Estimates for ideal, clean interfaces

formula	functional	remark	work of separation [J/m²]
C15 HfMo2(111) on top of CsCl-type NdCd(110)	ML-estimated r²SCAN+rVV10	-	3.22
α-Pt2Si(101) on top of CrB-type NiB(111)	ML-estimated r²SCAN+rVV10	-	2.61
CuPd(110) on Na2O(110) (antifluorite structure)	ML-estimated r²SCAN+rVV10	this method failed a lab check: a work of adhesion's change between two substrates	1.36
tetragonal FePt(001) on top of AlB2-type YSi2(10-10)	ML-estimated r²SCAN+rVV10	-	3.82
I4/mcm Zr2Si(101) on P63/mmc Ru(10-10)	ML-estimated r²SCAN+rVV10	-	5.16
P63/mmc Ru(10-10) on P-62m CaAgAs(10-10)	ML-estimated r²SCAN+rVV10	this method failed a lab check: work of separation	3.1
I4/m Ti4O5(101) on I4/mmm WSi2(110)	ML-estimated r²SCAN+rVV10	-	3.46
P42/mnm RuO2(100) on Cmcm Zr3AlN(001)	ML-estimated r²SCAN+rVV10	-	5.73
tetragonal WB(001) on top of cubic RuAl(110)	ML-estimated r²SCAN+rVV10	-	5
cubic TiN(100) on top of fcc Pd(110)	ML-estimated r²SCAN+rVV10	-	2.61
Sc(0001) on BN(110) (zinc blende structure)	ML-estimated r²SCAN+rVV10	this method failed its lab check	2.6
cubic C(110) on top of half-Heusler TmNiSb(110)	ML-estimated r²SCAN+rVV10	-	3.12